Machine-learning estimates for real and hypothetical materials:

ML-r2SCAN with HSE06 band edges predicts that the point defect H_{i} in NbO(AsO4) (#85) (in the growth that favours it most) (remark: further charges may be stable) has a formation energy ΔEf with the Fermi level at the center of the bandgap of -0.15 eV.
ML-r2SCAN+rVV10 with HSE06 band edges predicts that the point defect Si_{As} in LiAs2 (#7) (in the growth that favours it most) (remark: further charges may be stable) has a formation energy ΔEf with the Fermi level at the center of the bandgap of 1.08 eV.
ML-r2SCAN with HSE06 band edges gives the point defect C_{O} in BaSi4O9 (#188) (in the growth that favours it most) (remark: further charges may be stable) a formation energy ΔEf with the Fermi level at the center of the bandgap of 4.16 eV.
ML-r2SCAN with HSE06 band edges predicts that Mo on V's site in Li3V3CdO12 (P-1) (in the growth that favours it most) (remark: further charges may be stable) has a formation energy ΔEf with the Fermi level at the center of the bandgap of 0.08 eV.
ML-r2SCAN with HSE06 band edges predicts that interstitial Zn in Zn3BeS4 (I-42m) (in the growth that favours it most) (remark: further charges may be stable) has a formation energy ΔEf with the Fermi level at the center of the bandgap of 2.95 eV.
ML-r2SCAN+rVV10 with HSE06 band edges predicts that Sn vacancy in Cu2ZnSnS4 (I-42m) (in the growth that favours it most) (remark: further charges may be stable) has a formation energy ΔEf with the Fermi level at the center of the bandgap of 3.44 eV.
ML-r2SCAN with HSE06 band edges predicts that Ca on La's site in BaLa2O4 (Pnma) (in the growth that favours it most) (remark: further charges may be stable) has a formation energy ΔEf with the Fermi level at the center of the bandgap of -0.04 eV.
an ML model of the study of a defect (r2SCAN+rVV10, against HSE06's band edges, with one trapped carrier's self-interaction removed) predicts that the point defect Cu_{Zn} in Zn4As2Se (#122) (remark: further charges may be stable) has a defect formation enthalpy at mid-gap EF under the growth conditions most favourable to the defect of 0.35 eV.